ML-r2SCAN meta-GGA gives La2OsH6 (Fm-3m) an effective mass (holes) of 2.70 mₑ. ML-HSE06 with spin-orbit coupling where it matters, averaged at 300 K, over all directions predicts that ZnAl2SnN4 (P-42m) has an average effective mass of holes with the HSE06 hybrid functional of 1.12 mₑ. ML-r2SCAN+rVV10 gives RbLi2InBr6 (R-3) an effective mass (holes) of 4.1 mₑ. ML-r2SCAN meta-GGA gives ordered Rb0.5Na0.5LuO2 (P-6m2) an effective mass (holes) of 3.17 mₑ.